Estimated by a model fitted to DFT

La2O3 [P-3m1], +2 state of diffusing Cd interstitials, hexagonal by estimated r2SCAN => migration barrier 0.81 eV
CoSi2 [Fm-3m], substitutional O on the Co sublattice diffusing with a Co vacancy, fluorite-type by ML-r2SCAN => kinetic barrier to long-range diffusion 3.38 eV
HfO2 [P21/c], vanadium migration by the interstitial mechanism, monoclinic, charge +2 by ML-r2SCAN => migration barrier 2.99 eV
theta-Al2O3 [C2/m], S_O-F_i complex by ML-HSE06 (remark: shallow levels aren't counted) => transition level above valence band (+4/+3) 0.11 eV
wurtzite AlN [P63mc], O-on-N substitution with Nb substituting for Al as its nearest neighbour by ML-HSE06 => association energy for Nb_Al(0) + O_N(+1) → Nb_Al–O_N(+1) 0.44 eV
zinc-blende CdTe, F on Te's site next to interstitial Ni by ML-predicted HSE06 (remark: shallow levels aren't counted) => position of the +2/+1 level above the VBM 0.16 eV
InGaAs2 [P-4m2], I_int in charge state -1, ordered zinc-blende by ML-r2SCAN => migration barrier 0.78 eV
rhombohedral YOF, +5 state of interstitial Sb atoms by ML-predicted HSE06 => migration enthalpy 3.07 eV
HfZrO4 [Pc], Mn on Hf's site next to a vacancy of Zr, an ordered alloy by ML-predicted HSE06 (remark: shallow levels aren't counted) => energy of the -2/-4 transition above the valence band top 2.02 eV
4H-SiC, Cu at an interstitial site adjacent to the P_C substitutional defect by ML-HSE06 => binding energy (attraction positive) for P_C(+1) + Cu_i(+1) → P_C–Cu_i(+2) -0.32 eV
quartz (SiO2) [#154], interstitial potassium atom complexed with an interstitial vanadium atom by ML-predicted HSE06 => binding energy (positive if they attract) (between neutral defects) 2.76 eV
ZnO [P63mc], Fe migration by the interstitial mechanism, wurtzite, charge +1 by ML-predicted HSE06 => migration energy 0.46 eV
C [Fd-3m], As_C-Ga_C pair by estimated HSE06 (remark: shallow levels aren't counted) => ε(+2/+1) referenced to the valence band edge 0.35 eV
LiTaO3 [R3c], interstitial arsenic diffusion, rhombohedral, charge +5 by ML-HSE06 => migration barrier 3 eV
bixbyite In2O3 [Ia-3], complex of Ge on the In site and a Se_O substitution by estimated HSE06 => stabilization energy of the pair in Ge_In(+1) + Se_O(+6) → Ge_In–Se_O(+7) -1.23 eV
β-Si3N4 [P63/m], Sc_Si-Ta_Si complex by ML-estimated HSE06 => binding energy (positive if they attract) (between neutral defects) 4.05 eV
β-Ga2O3, O on Ga's site next to Ti on Ga's site by ML-HSE06 => binding energy evaluated at mid-gap 0.14 eV
monoclinic ZrO2 [P21/c], Al at a site normally held by Zr directly beside one Mn atom in an interstitial position by ML-predicted HSE06 => complex binding energy for total charge +3 2.09 eV
rhombohedral LaAlO3, Nb on interstitial sites [+1] by estimated HSE06 => energy barrier for diffusion (excluding formation) 1.52 eV
cubic BAs, Sb_B-B_i complex by ML-estimated HSE06 (remark: shallow levels aren't counted) => +1/0 transition level relative to the CBM (downward) 0.37 eV
MgO [Fm-3m], nearest-neighbor pair of an extra, interstitial F atom and a Na_Mg substitution by estimated HSE06 => binding energy for E_F pinned at mid-gap -0.03 eV
GaP, 0 state of Pd in interstitial configuration, zinc-blende by ML-HSE06 => energy barrier for diffusion (excluding formation) 0.43 eV
zircon, ZrSiO4, W substituting for Zr directly beside Ga on the Zr sublattice by ML-HSE06 (remark: shallow levels aren't counted) => transition level above valence band (-2/-3) 6.27 eV
HfSiO4 [I41/amd], complex of zirconium on the hafnium site and a carbon interstitial by ML-predicted HSE06 (remark: shallow levels aren't counted) => transition level for -3/-4 relative to the VBM 7.17 eV
silicon, -1 state of Br_int by estimated r2SCAN => diffusion barrier 1.14 eV
Si2N2O [Cmc21], Al on Si's site next to interstitial Cu by ML-predicted HSE06 (remark: shallow levels aren't counted) => position of the 0/-2 level above the VBM 5.45 eV
fluorite CaF2, nearest-neighbour pair of K occupying one Ca site and Y substituting for Ca by surrogate HSE06 (remark: shallow levels aren't counted) => transition level above valence band (0/-2) 9.17 eV
rutile GeO2 [P42/mnm], H_i-K_i pair by estimated HSE06 (remark: shallow levels aren't counted) => depth of the +2/0 level below the CBM 0.1 eV
bulk hexagonal BN, N on B's site next to interstitial F by ML-estimated HSE06 (remark: shallow levels aren't counted) => thermodynamic charge transition level (0/-1) from the valence band 3.88 eV
zinc-blende InP, Ga_P-V_In pair by ML-estimated HSE06 => energy gain upon Ga_P(0) + v_In(-1) → Ga_P–v_In(-1) 2.54 eV
2H-WSe2 [P63/mmc], single Cd atom replacing W and interstitial Na side by side by ML-predicted HSE06 (remark: shallow levels aren't counted) => location of ε(+1/0) above the valence band edge 0.05 eV
crystalline InGaZnO4, with Ga and Zn ordered in rows, single Ti atom replacing Ga next to Mg occupying one Ga site by ML-predicted HSE06 => binding energy (positive if they attract) (between neutral defects) 3.07 eV